Estimated by a model fitted to DFT

## tetragonal Na4OI2(001) with a cubic NiAl(110) overlayer
surrogate r²SCAN+rVV10 results
remark: this method failed a lab check: work of separation
separation work: 0.3 J/m^2

## tetragonal In(001) with a tetragonal Sn(110) overlayer
surrogate r²SCAN+rVV10 results
separation work: 1.1 J/m^2

## cubic CsPbBr3(100) with a tetragonal LaCuOSe(102) overlayer
surrogate r²SCAN+rVV10 results
separation work: 0.7 J/m^2

## cubic BaTe(100) with a tetragonal InBi(001) overlayer
surrogate r²SCAN+rVV10 results
remark: this method failed a lab check: work of separation
separation work: 0.4 J/m^2